Estimates, from a fitted model

For each compound: ML-estimated Debye θ [kelvins]; ML-estimated shear modulus [GPa]; ML-estimated enthalpy of formation from the elements [eV/atom]
MnCr$_2$As$_2$ (manganese chromium arsenide): 298 43.1 -0.29
Er$_3$Pt$_3$Sb$_4$: 226 43.1 -1.12
GeS$_6$Sr$_8$: 293 28.2 -2.01
Pt$_{13}$Si$_4$ (platinum silicide): 250 68 -0.57
Au$_{0.51}$Pd$_{0.49}$Te$_2$ (gold palladium telluride): 185 23.2 -0.17
Sr$_{12}$Lu$_2$IrSn$_{16}$ intermetallic: 207 23.5 -0.68
Ti$_3$Pt$_{0.77}$Au$_{0.23}$ intermetallic: 344 67 -0.59
Fe$_3$Ni$_2$Si$_5$: 572 96 -0.42